Rough figures, taken from calculations and perturbed at random

Formula & Case & Functional & Binding energy, neutral complex from neutral partners [eV] \\
\hline
silicon & Pt_Si substitutional defect and one S atom in place of a host Si atom on neighbouring sites & approximate HSE06 & 1.75 \\